Estimated by a model fitted to DFT

monoclinic zirconia (space group P21/c), Ta_Zr–P_O pair
functional: estimated DFT-HSE06
remark: shallow levels aren't counted
(8+/6+) defect level above the top of the valence band: 1.24 eV

sinoite (disilicon dinitride oxide), Y_Si–Al_Si pair
functional: ML-predicted DFT-HSE06
remark: shallow levels aren't counted
(0/1−) defect level below the bottom of the conduction band: 5.41 eV

IGZO (space group P2/m), Be_i–V_O pair, alloy in an ordered configuration
functional: ML-DFT-HSE06
E_bind for Fermi level at the conduction band minimum (energy released on pairing): 0.64 eV

α-quartz GeO2 (space group P3121), Y on Ge's site next to interstitial Li
functional: ML-DFT-HSE06
E_bind for Y_Ge^{0} + Li_i^{1+} ⇌ (Y_Ge-Li_i)^{1+} (energy released on pairing): 0.65 eV

diamond-cubic silicon, diffusion of interstitial tungsten, q=0
functional: ML-DFT-r2SCAN
migration barrier: 1.97 eV

fcc gold, V_Au-mediated Sn_Au diffusion
functional: ML-estimated DFT-r2SCAN
migration barrier: 0.68 eV

baddeleyite-type hafnium oxide, C_i–B_Hf pair
functional: ML-DFT-HSE06
E_bind for B_Hf^{1-} + C_i^{0} ⇌ (B_Hf-C_i)^{1-} (energy released on pairing): 2.45 eV

β-gallium oxide (space group C2/m), O_i–Nb_Ga pair
functional: ML-predicted DFT-HSE06
E_bind for Nb_Ga^{1+} + O_i^{1-} ⇌ (Nb_Ga-O_i)^{0} (energy released on pairing): 2.4 eV

InP (space group F-43m), C migration by the interstitial mechanism, zinc-blende, charge +4
functional: ML-predicted DFT-HSE06
migration barrier: 1.78 eV

wurtzite aluminum nitride, complex of vanadium in an interstitial position and indium on the aluminum site
functional: estimated DFT-HSE06
E_bind for neutral pair from neutral constituents (energy released on pairing): 0.33 eV

hexagonal gallium nitride, Be_Ga–Ag_Ga pair
functional: ML-estimated DFT-HSE06
remark: shallow levels aren't counted
(0/1−) defect level above the top of the valence band: 0.73 eV

cuprite cuprous oxide, V_Cu–C_O pair
functional: estimated DFT-HSE06
remark: shallow levels aren't counted
(1−/2−) defect level above the top of the valence band: 1.82 eV

zinc-blende ZnS, Nb_Zn–Ga_Zn pair
functional: ML-DFT-HSE06
E_bind for Ga_Zn^{1+} + Nb_Zn^{1-} ⇌ (Ga_Zn-Nb_Zn)^{0} (energy released on pairing): 0.55 eV

alpha-quartz silica (space group P3221), V_O–Te_O pair
functional: ML-DFT-HSE06
remark: shallow levels aren't counted
(2+/0) defect level above the top of the valence band: 2.83 eV

tetragonal strontium titanate (space group I4/mcm), H_i–Ni_Sr pair
functional: surrogate DFT-HSE06
E_bind for neutral pair from neutral constituents (energy released on pairing): 1.21 eV

diamond-cubic germanium, V_Ge-mediated Ni_Ge diffusion, q=0
functional: ML-predicted DFT-r2SCAN
migration barrier: 0.98 eV

zinc-blende ZnSe, diffusion of interstitial hafnium, q=+2
functional: ML-predicted DFT-HSE06
migration barrier: 1.45 eV

c-boron nitride, Cl_i–As_N pair
functional: ML-predicted DFT-HSE06
E_bind for Fermi level at the conduction band minimum (energy released on pairing): 0.6 eV

bixbyite In2O3 (space group Ia-3), Ta on In's site next to a vacancy of In
functional: ML-DFT-HSE06
E_bind for Ta_In^{2+} + V_In^{0} ⇌ (Ta_In-V_In)^{2+} (energy released on pairing): 0.9 eV

ordered Hf0.5Zr0.5O2 (space group Pc), V_Zr–Y_Zr pair, alloy in an ordered configuration
functional: estimated DFT-HSE06
remark: shallow levels aren't counted
(0/1−) defect level above the top of the valence band: 1.07 eV

3C-SiC (space group F-43m), B on C's site next to interstitial Cl
functional: surrogate DFT-HSE06
remark: shallow levels aren't counted
(1+/0) defect level above the top of the valence band: 0.66 eV

2H-WS2 (space group P63/mmc), interstitial F next to interstitial vanadium (V, which isn't a vacancy)
functional: ML-estimated DFT-HSE06
E_bind for F_i^{1-} + vanadium_i^{2+} ⇌ (F_i-vanadium_i)^{1+} (energy released on pairing): 1.03 eV

rhombohedral lanthanum aluminate (space group R-3c), C_O–Ba_La pair
functional: ML-estimated DFT-HSE06
E_bind for Fermi level in the middle of the gap (energy released on pairing): 0.57 eV

fcc nickel, V_Ni-mediated Pt_Ni diffusion
functional: surrogate DFT-r2SCAN
migration barrier: 1.45 eV

wurtzite zinc oxide (space group P63mc), Mn_i–Cl_O pair
functional: ML-predicted DFT-HSE06
E_bind for Fermi level at the valence band maximum (energy released on pairing): -1.84 eV

ordered zinc-blende Si0.5Ge0.5, diffusion of interstitial lutetium, q=+3
functional: estimated DFT-r2SCAN
migration barrier: 1.53 eV

zinc-blende gallium antimonide, diffusion of interstitial phosphorus, q=+1
functional: ML-predicted DFT-r2SCAN
migration barrier: 0.57 eV

periclase (magnesium oxide), Cl_O–C_Mg pair
functional: ML-estimated DFT-HSE06
remark: shallow levels aren't counted
(3−/4−) defect level above the top of the valence band: 6.36 eV

α-beryllium oxide, Na_i–Co_i pair
functional: ML-predicted DFT-HSE06
E_bind for Co_i^{3+} + Na_i^{1+} ⇌ (Co_i-Na_i)^{4+} (energy released on pairing): -1.79 eV

garnet YAG, V_O-mediated N_O diffusion, q=+3
functional: ML-DFT-HSE06
migration barrier: 1.4 eV

rock-salt titanium nitride, V_N-mediated Mn_N diffusion
functional: ML-predicted DFT-r2SCAN
migration barrier: 3.73 eV

rutile (titanium dioxide), C_i–C_Ti pair
functional: ML-estimated DFT-HSE06
E_bind for neutral pair from neutral constituents (energy released on pairing): 2.37 eV